At the ML-r2SCAN+rVV10 level, amorphous In40Si34Hf26 oxide (remark: a learned potential made the glass) shows a tensile modulus of 99 GPa.
According to ML-DFT (r2SCAN), TaCo7C (Cmmm) has a B0 of 216 GPa.
According to ML-DFT (r2SCAN), a monoclinic SrMgCl4(010) slab (No. 13) has a γ_surf of 0.26 J m-2.
According to ML-hybrid DFT (HSE06), a triclinic C18H22N2O4(1-10) slab (No. 2) (from the bulk band edges) has a VBM depth below vacuum of 5.88 eV.
At the ML-DFT (r2SCAN) level, the Pt3Y/Al2O3 interface (remark: a learned potential made the glass; this method failed a lab check) shows a gate electrode EWF of 4.55 eV.
At the ML-r2SCAN+rVV10 level, a two-layer NbVS4 slab (remark: this method failed a lab check) shows a work of separation of 0.347 J m-2.
At the ML-DFT (r2SCAN) level, AsBaGe2 (Pnma) shows a resistivity ρ at 300 K of 77 uOhm cm.
At the ML-r2SCAN+rVV10 level, amorphous Te90Zn10 oxide (remark: a learned potential made the glass) shows a per-atom formation energy of -1.12 eV per atom.
According to ML-DFT (r2SCAN), carbon in rhodium at 650 K has a Gibbs energy of GB segregation of -0.75 eV.
According to ML-r2SCAN+U, with PBEsol+U's ε∞, monoclinic BaSrCeZrO6 (No. 4) has a static relative permittivity of 32.6.
At the ML-DFT (r2SCAN) level, GaNb3O9 (C2) shows a static relative permittivity of 11.4.
At the ML-r2SCAN+U and HSE06 level, monoclinic La2FeInO6 (No. 14) shows a static relative permittivity of 26.1.
According to ML-DFT (r2SCAN), trigonal Ca5LaGe3 (No. 156) has a shear modulus of 23.1 GPa.
According to ML-DFT (r2SCAN), rhombohedral Na15Y7ZnAg2Pd15 (No. 160) has a resistivity ρ at 300 K of 22.1 uOhm cm.
According to ML-r2SCAN with HSE06's shift, non-crystalline Te-S-Ge (34 at.% S and 31 at.% Ge, balance Te) (remark: a learned potential made the glass; this method failed a lab check) has an estimated Tauc gap of 0.88 eV.
At the ML-DFT (r2SCAN) level, H3Mg2TaO6 (Fddd) shows a B0 of 86 GPa.